{"compound": "PbZrxGe1−xO3 (x = 0.5)/Ba0.5Ca0.5Sn0.75Ge0.25O3 interface, strained to BaTiO3 (001)", "method": "an ML model of a dielectric-dependent hybrid+SOC", "remark": "this method failed a lab check", "valence band offset (PbZr0.5Ge0.5O3 relative to Ba0.5Ca0.5Sn0.75Ge0.25O3) [eV]": 1.34}
{"compound": "β-Ga2O3/β-Sc0.75Ga1.25O3 on β-AlGaO3(001)", "method": "an ML model of a dielectric-dependent hybrid+SOC", "remark": "this method failed a lab check", "valence band offset (β-Ga2O3 relative to β-Sc0.75Ga1.25O3) [eV]": -0.04}
{"compound": "β-Al0.75Ga1.25O3/β-Al0.5In0.5GaO3 on β-Al1.25Ga0.75O3(−201)", "method": "an ML model of a dielectric-dependent hybrid+SOC", "remark": "this method failed a lab check", "valence band offset (β-Al0.75Ga1.25O3 relative to β-Al0.5In0.5GaO3) [eV]": -0.60}
{"compound": "YScxIn1−xO3 (x = 0.25)/PbTiO3 interface, strained to Y0.5Bi0.5ScO3 (001)", "method": "an ML model of a dielectric-dependent hybrid+SOC", "remark": "this method failed a lab check", "valence band offset (YSc0.25In0.75O3 relative to PbTiO3) [eV]": -1.08}
{"compound": "NaTaO3/CaHfO3 on KTaO3(001)", "method": "an ML model of a dielectric-dependent hybrid+SOC", "remark": "this method failed a lab check", "valence band offset (NaTaO3 relative to CaHfO3) [eV]": 0.28}
{"compound": "β-Ga2O3/β-AlInxGa1−xO3 (x = 0.25) interface, strained to β-AlIn0.5Ga0.5O3 (010)", "method": "an ML model of a dielectric-dependent hybrid+SOC", "remark": "this method failed a lab check", "valence band offset (β-Ga2O3 relative to β-AlIn0.25Ga0.75O3) [eV]": 0.10}
{"compound": "β-AlGaO3/β-AlInxGa1−xO3 (x = 0.25) interface, strained to β-Al0.25Ga1.75O3 (001)", "method": "an ML model of a dielectric-dependent hybrid+SOC", "remark": "this method failed a lab check", "valence band offset (β-AlGaO3 relative to β-AlIn0.25Ga0.75O3) [eV]": 0.01}
{"compound": "K0.5Na0.5Ta0.5Nb0.5O3/LaAlxIn1−xO3 (x = 0.75) interface, strained to NaTaO3 (001)", "method": "an ML model of a dielectric-dependent hybrid+SOC", "remark": "this method failed a lab check", "valence band offset (K0.5Na0.5Ta0.5Nb0.5O3 relative to LaAl0.75In0.25O3) [eV]": -0.08}
{"compound": "CaZr0.75Sn0.25O3/KTaO3 on LaAl0.5Ga0.5O3(001)", "method": "an ML model of a dielectric-dependent hybrid+SOC", "remark": "this method failed a lab check", "valence band offset (CaZr0.75Sn0.25O3 relative to KTaO3) [eV]": -0.11}
{"compound": "BiGaO3/BaxSr1−xTiO3 (x = 0.5) interface, strained to Ba0.5Ca0.5GeO3 (001)", "method": "an ML model of a dielectric-dependent hybrid+SOC", "remark": "this method failed a lab check", "valence band offset (BiGaO3 relative to Ba0.5Sr0.5TiO3) [eV]": 0.77}
{"compound": "K0.5Na0.5Ta0.5Sb0.5O3/BiAlxSc1−xO3 (x = 0.25) interface, strained to PbZrO3 (001)", "method": "an ML model of a dielectric-dependent hybrid+SOC", "remark": "this method failed a lab check", "valence band offset (K0.5Na0.5Ta0.5Sb0.5O3 relative to BiAl0.25Sc0.75O3) [eV]": -0.89}
{"compound": "SrTiO3/YScO3 interface, strained to YScO3 (001)", "method": "an ML model of a dielectric-dependent hybrid+SOC", "remark": "this method failed a lab check", "valence band offset (SrTiO3 relative to YScO3) [eV]": 0.31}
{"compound": "β-AlInxGa1−xO3 (x = 0.5)/β-Al0.5In0.25Ga1.25O3 interface, strained to β-In0.5Ga1.5O3 (−201)", "method": "an ML model of a dielectric-dependent hybrid+SOC", "remark": "this method failed a lab check", "valence band offset (β-AlIn0.5Ga0.5O3 relative to β-Al0.5In0.25Ga1.25O3) [eV]": -0.05}
{"compound": "BaTiO3/LaAlxSc1−xO3 (x = 0.5) interface, strained to Sr0.5Pb0.5ZrO3 (001)", "method": "an ML model of a dielectric-dependent hybrid+SOC", "remark": "this method failed a lab check", "valence band offset (BaTiO3 relative to LaAl0.5Sc0.5O3) [eV]": 0.39}
{"compound": "β-Ga2O3/β-Al0.75In0.5Ga0.75O3 on β-Al0.25Ga1.75O3(010)", "method": "an ML model of a dielectric-dependent hybrid+SOC", "remark": "this method failed a lab check", "valence band offset (β-Ga2O3 relative to β-Al0.75In0.5Ga0.75O3) [eV]": -0.08}
{"compound": "AgTaO3/SrxPb1−xSnO3 (x = 0.5) interface, strained to CaTiO3 (001)", "method": "an ML model of a dielectric-dependent hybrid+SOC", "remark": "this method failed a lab check", "valence band offset (AgTaO3 relative to Sr0.5Pb0.5SnO3) [eV]": 0.02}
{"compound": "AgTaO3/SrHfxTi1−xO3 (x = 0.5) interface, strained to SrHfO3 (001)", "method": "an ML model of a dielectric-dependent hybrid+SOC", "remark": "this method failed a lab check", "valence band offset (AgTaO3 relative to SrHf0.5Ti0.5O3) [eV]": 0.69}
{"compound": "LaAlxSc1−xO3 (x = 0.75)/CaSnO3 interface, strained to KTaO3 (001)", "method": "an ML model of a dielectric-dependent hybrid+SOC", "remark": "this method failed a lab check", "valence band offset (LaAl0.75Sc0.25O3 relative to CaSnO3) [eV]": 0.79}
{"compound": "β-Al0.25In0.5Ga1.25O3/β-AlxIn1−xGaO3 (x = 0.75) interface, strained to β-Al0.75Ga1.25O3 (001)", "method": "an ML model of a dielectric-dependent hybrid+SOC", "remark": "this method failed a lab check", "valence band offset (β-Al0.25In0.5Ga1.25O3 relative to β-Al0.75In0.25GaO3) [eV]": 0.25}
{"compound": "SrHfxGe1−xO3 (x = 0.5)/PbTiO3 interface, strained to SrTiO3 (001)", "method": "an ML model of a dielectric-dependent hybrid+SOC", "remark": "this method failed a lab check", "valence band offset (SrHf0.5Ge0.5O3 relative to PbTiO3) [eV]": -1.64}
{"compound": "BaxCa1−xHfO3 (x = 0.5)/LaLuO3 interface, strained to Sr0.5Pb0.5Hf0.5Ti0.5O3 (001)", "method": "an ML model of a dielectric-dependent hybrid+SOC", "remark": "this method failed a lab check", "valence band offset (Ba0.5Ca0.5HfO3 relative to LaLuO3) [eV]": -0.94}
{"compound": "LaAlO3/YAlxSc1−xO3 (x = 0.75) interface, strained to AgTaO3 (001)", "method": "an ML model of a dielectric-dependent hybrid+SOC", "remark": "this method failed a lab check", "valence band offset (LaAlO3 relative to YAl0.75Sc0.25O3) [eV]": 0.21}
{"compound": "Sr0.5Ca0.5Zr0.5Ti0.5O3/Sr0.5Pb0.5Zr0.75Ti0.25O3 on Ca0.5Pb0.5HfO3(001)", "method": "an ML model of a dielectric-dependent hybrid+SOC", "remark": "this method failed a lab check", "valence band offset (Sr0.5Ca0.5Zr0.5Ti0.5O3 relative to Sr0.5Pb0.5Zr0.75Ti0.25O3) [eV]": -1.10}
{"compound": "β-AlxIn1−xGaO3 (x = 0.5)/β-AlGaO3 interface, strained to β-AlIn0.25Ga0.75O3 (001)", "method": "an ML model of a dielectric-dependent hybrid+SOC", "remark": "this method failed a lab check", "valence band offset (β-Al0.5In0.5GaO3 relative to β-AlGaO3) [eV]": 0.38}
{"compound": "SrTiO3/K0.5Ag0.5Nb0.75Sb0.25O3 on SrTiO3(001)", "method": "an ML model of a dielectric-dependent hybrid+SOC", "remark": "this method failed a lab check", "valence band offset (SrTiO3 relative to K0.5Ag0.5Nb0.75Sb0.25O3) [eV]": 0.03}
{"compound": "KTaxSb1−xO3 (x = 0.75)/NaTaxSb1−xO3 (x = 0.5) interface, strained to SrZr0.25Ti0.75O3 (001)", "method": "an ML model of a dielectric-dependent hybrid+SOC", "remark": "this method failed a lab check", "valence band offset (KTa0.75Sb0.25O3 relative to NaTa0.5Sb0.5O3) [eV]": 0.12}
{"compound": "BaZrxHf1−xO3 (x = 0.75)/LaInO3 interface, strained to BaHf0.25Ge0.75O3 (001)", "method": "an ML model of a dielectric-dependent hybrid+SOC", "remark": "this method failed a lab check", "valence band offset (BaZr0.75Hf0.25O3 relative to LaInO3) [eV]": -0.51}
{"compound": "β-Al0.25In0.25Ga1.5O3/β-Al1.5In0.25Ga0.25O3 interface, strained to β-Al1.25In0.25Ga0.5O3 (001)", "method": "an ML model of a dielectric-dependent hybrid+SOC", "remark": "this method failed a lab check", "valence band offset (β-Al0.25In0.25Ga1.5O3 relative to β-Al1.5In0.25Ga0.25O3) [eV]": 0.32}
{"compound": "β-(AlxGa1−x)2O3 (x = 0.125)/β-Al1.25In0.25Ga0.5O3 interface, strained to β-Al0.75Ga1.25O3 (−201)", "method": "an ML model of a dielectric-dependent hybrid+SOC", "remark": "this method failed a lab check", "valence band offset (β-Al0.25Ga1.75O3 relative to β-Al1.25In0.25Ga0.5O3) [eV]": 0.05}
{"compound": "NaTaxSb1−xO3 (x = 0.5)/SrGeO3 interface, strained to SrTiO3 (001)", "method": "an ML model of a dielectric-dependent hybrid+SOC", "remark": "this method failed a lab check", "valence band offset (NaTa0.5Sb0.5O3 relative to SrGeO3) [eV]": -0.76}
{"compound": "NaNbO3/BaxPb1−xTiO3 (x = 0.5) interface, strained to PbSn0.5Ti0.5O3 (001)", "method": "an ML model of a dielectric-dependent hybrid+SOC", "remark": "this method failed a lab check", "valence band offset (NaNbO3 relative to Ba0.5Pb0.5TiO3) [eV]": -0.72}
{"compound": "β-AlxIn1−xGaO3 (x = 0.5)/β-Al0.25In0.25Ga1.5O3 interface, strained to β-Al1.25Ga0.75O3 (001)", "method": "an ML model of a dielectric-dependent hybrid+SOC", "remark": "this method failed a lab check", "valence band offset (β-Al0.5In0.5GaO3 relative to β-Al0.25In0.25Ga1.5O3) [eV]": 0.25}